Estimated by a model fitted to DFT

We ran ML-predicted HSE06 on a complex of one Mn atom in an interstitial position and the Ti-on-Hf substitution at nearest-neighbour separation in baddeleyite-type HfO2 (remark: shallow levels aren't counted) and found that its ε(+2/+1) measured down from the conduction band edge is 3.05 eV.

We ran ML-HSE06 on the Pt_Si substitutional defect immediately neighbouring Pd occupying one Si site in c-Si (remark: shallow levels aren't counted) and found that its transition level below conduction band (+2/+1) is 1.08 eV.

When Ge at a site normally held by Mg directly beside N at a site normally held by O in periclase (MgO) is calculated with ML-HSE06 (remark: shallow levels aren't counted), the transition level below conduction band (+2/+1) is 5.86 eV.